| crystal | symmetry | theory | n⊥c (λ = 589 nm) |
|---|---|---|---|
| B2K3O12V3 | P-62m | ML-r²SCAN shifted to the HSE06 gap | 1.91 |